ML-r2SCAN+rVV10 predicts that the α-CdP2(100)/cubic GaSb(111)A interface (remark: this method failed a lab check) has a separation work of 0.77 J/m^2.
ML-DFT-HSE06 gives Si-Al-La-O-N glass (cation ratio Si:Al:La = 73:21:6, N/(N+O) = 0.17) (remark: a learned potential made the glass) an estimated band gap including tail states of 4.78 eV.
ML-DFT-r2SCAN predicts that Zr9CuAgRh3S5 in Cmcm has a formation energy of -1.20 eV atom⁻¹.
ML-DFT-r2SCAN gives rhombohedral In6 O10 in R-3, No. 148 a CBM effective mass of 0.29 m_0.